Estimates, from a fitted model

# ML-estimated melting temperature T_m [K]; ML-estimated Debye temperature [K]; ML-estimated elastic modulus [GPa]; ML-estimated highest optical phonon frequency [THz]; ML-estimated thermal conductivity λ [W/(m K)]
LiTbTe2, 1563, 200, 50, 6.39, 1.37
Cs3H8NO8, 519, 203, 18.2, 97.4, 0.66
Al6Ba2Te11, 1316, 181, 36.8, 11.1, 0.84
Fe5In3, 1283, 284, 112, 7.62, 9.4
Ba2O5Se, 1517, 293, 74, 25.5, 1.59
F8SrZn3, 1200, 341, 69, 15.2, 1.90
P4Tc, 1595, 648, 289, 16.0, 19.4
Ho3Mo, 1475, 198, 72, 4.89, 5.4
InCl3 (indium trichloride) [#176], 665, 163, 18.9, 9.44, 1.70
ZnInGaS4, 1380, 289, 64, 11.0, 3.24
Cl5O3, 214, 159, 12.6, 27.5, 1.78
SCl2 (sulphur dichloride), 293, 153, 13.3, 15.0, 1.97
Cl3Hg2Rb, 524, 118, 17.3, 8.40, 0.362
CsLaMgO3, 1725, 312, 90, 18.5, 1.58
Br4FeMn, 830, 163, 26.5, 7.43, 1.56
Ca0.1Sr0.9F2, 1584, 384, 88, 10.2, 4.08
F4H3Na, 335, 306, 21.2, 63.4, 2.72
F6InSc, 1298, 315, 46.2, 18.8, 4.33
AgCrGe2S6, 1137, 257, 54, 13.7, 1.16
In2N2PbS2, 1130, 239, 85, 18.4, 3.64
V5P6, 1762, 595, 266, 13.4, 7.5
BaCa2Hf2B4O13, 1909, 447, 130, 39.1, 3.60
AlKS2, 1266, 262, 30.7, 15.0, 2.34
CuFe2 [#139], 1350, 382, 153, 8.67, 58
Gd3Ge3Ir2, 1940, 257, 138, 7.35, 8.4
Pr3Sn4Ta4 [#71], 1981, 222, 117, 6.06, 7.1
PtY2, 1742, 205, 67, 5.30, 4.71
KNOTe [#14], 622, 179, 23.8, 38.9, 1.37
Cd0.4F2Pb0.6, 1039, 241, 65, 11.1, 1.05
GaGd3Pt3, 1649, 191, 89, 5.96, 8.3
Al0.25B0.75F2.62O0.49H0.49, 439, 362, 37.5, 64.9, 2.24
Na2ZnI4, 629, 113, 12.5, 5.89, 0.63